IrNbS₄ (space group P1̄, triclinic) by ML-r2SCAN+rVV10 → Young's modulus 66 GPa
CuTiTe2 (space group P21/m) by ML-r2SCAN → Young's modulus 78 GPa
BaMgAsF (space group I2₁2₁2₁, orthorhombic) by ML-r2SCAN → Young's modulus 68 GPa
Na₅Si₃ (space group R3̄m, rhombohedral) by ML-r2SCAN → Young's modulus 32.3 GPa
LaMn3Ni12W2 (space group P-42m) by ML-r2SCAN → Young's modulus 202 GPa
LaFe₃ (space group Imm2, orthorhombic) by ML-r2SCAN → Young's modulus 75 GPa
CsCuIBr6 (space group P1) by ML-r2SCAN+rVV10 → Young's modulus 13.4 GPa
Sb2Tc2GaC3 (space group P63/mmc) by ML-PBEsol → Young's modulus 150 GPa
CsKMo₃O₁₀ (space group P1̄, triclinic) by ML-r2SCAN → Young's modulus 27.7 GPa
RbY₂ThSb₁₁Te₁₇ (space group P6̄m2, hexagonal) by ML-r2SCAN+rVV10 → Young's modulus 32.1 GPa
Fe₄CoMg (space group C2/m, monoclinic) by ML-r2SCAN → Young's modulus 172 GPa
Li₃Rh₂ (space group P6₃/mmc, hexagonal) by ML-r2SCAN → Young's modulus 94 GPa